Estimated by a model fitted to DFT

* Pnma Cr3C2(100) on F-43m GaAs(100): surrogate r²SCAN+rVV10 (remark: this method failed a lab check: work of separation) work of separation 2.91 J m⁻²
* TiSi2(010) [Fddd] on tetragonal NbP(001): surrogate r²SCAN+rVV10 work of separation 4.01 J m⁻²
* tetragonal FeNi(001) on cubic SiGe(110): surrogate r²SCAN+rVV10 (remark: this method failed a lab check: work of separation) work of separation 2.8 J m⁻²
* Im-3m W(100) on R-3m RbTmO2(10-11): surrogate r²SCAN+rVV10 (remark: this method failed a lab check: work of separation) work of separation 0.74 J m⁻²